These calculated values have been blurred a little, so none is exact.

Note on Sn_Hf-S_O in m-hafnium oxide (remark: a level of S_O–Sn_Hf may be missing): complex binding energy (energy released on pairing) for Fermi level in the middle of the gap with approximate HSE06 is about 1.2 eV.
The electron injection barrier shift that approximate r2SCAN (Ansatz, on VASP's structure, spin orbit: False) assigns to In for Si in plane 4 (site 1, with 4 Si as neighbours) at a contact of amorphous Ti0.33Si0.67 on Si, sample 2 is about 0.35 eV.
Within the approximate r2SCAN+rVV10 with HSE06 band edges approximation, the ΔE_c (AlOCl relative to In2Se3-tet) for 1L-AlOCl/1L-In2Se3-tet takes the value about 3.10 eV.
We consider V_O-Li_Mg in MgO (magnesium oxide), for which the approximate HSE06 complex binding energy (energy released on pairing) for neutral pair from neutral constituents is 4.11 eV.
The approximate r2SCAN value of the impurity segregation energy (interface minus bulk GaP) for interstitial H at the GaP/Si(001) interface (1.69×10¹⁴ per cm²) is about -0.40 eV.
The entry for the V2AlC–H-terminated diamond(111) interface (remark: this method failed its lab check) records the approximate r2SCAN with HSE06 band edges n-type Schottky barrier as 4.27 eV.
For the solute segregation energy at the strongest trapping site for Br-doped W at 900 K, the approximate r2SCAN value is about -3.14 eV.
With exchange and correlation described by approximate HSE06, the complex binding energy (energy released on pairing) for Al_Si^{-1} + F_O^{+1} -> (Al_Si–F_O)^{0} for Al on Si's site next to F on O's site in Si2N2O (Cmc21) is about 1.8 eV.
Turning to F_O-C_Si in α-quartz silica (remark: the host may rearrange around F_O(0)), the approximate PBE0 complex binding energy (energy released on pairing) for C_Si^{0} + F_O^{0} -> (C_Si–F_O)^{0} amounts to about 3.10 eV.
In the approximate r2SCAN description of substitutional B on Ge or Si sites at the Ge/Si0.25Ge0.75(001) interface (0.79×10¹⁴ per cm²) (remark: the alloy is an ordered stand-in), the impurity segregation energy (interface minus bulk Si0.25Ge0.75) is -0.11 eV.
If you need the three-dimensional migration energy for Zn_i diffusion in MgO (magnesium oxide) (charge state +2), approximate HSE06 gives 1.0 eV.
According to approximate dielectric-dependent hybrid with spin–orbit coupling, the ΔE_c (Y0.5Bi0.5Sc0.25In0.75O3 relative to SrHfO3) for the interface of SrHfO3 with Y0.5Bi0.5Sc0.25In0.75O3, pseudomorphic on PbHf0.75Ti0.25O3(001) (remark: this method failed a lab check: barrier for electrons) equals about -0.98 eV.
Turning to substitutional S on the N site at the Al0.25Ga0.75N/GaN(0001) interface (2.85×10¹⁴ per cm²), the approximate r2SCAN impurity segregation energy (interface minus bulk GaN) amounts to about 0.07 eV.
If approximate HSE06 is used for O_i-Sc_Si in 4H-silicon carbide (remark: at or just beyond a band edge in HSE06), the resulting double donor level (+1/+2) above E_v is 0.1 eV.
In this work, the change in the band offsets of GaAs relative to Ge for substitutional S on the Ge site at the GaAs/Ge(001) interface (1.55×10¹⁴ per cm²) at the approximate HSE06 level is about 0.47 eV.
If you need the energy per unit area to separate the interface into unrelaxed slabs for the RhTe2/1L-BiOI junction, approximate r2SCAN+rVV10 gives about 0.1 J/m2.
The approximate HSE06 value of the complex binding energy (energy released on pairing) for neutral pair from neutral constituents for Ge_Si-Ge_Si in alpha-quartz silica (P3221, trigonal) is about -0.24 eV.
Q: What is the approximate r2SCAN+rVV10 with HSE06 band edges ΔE_c (Ge2Sb2Te5 relative to UO2F2) for trigonal Ge2Sb2Te5(0001)/rhombohedral UO2F2(0001)? A: -0.23 eV.
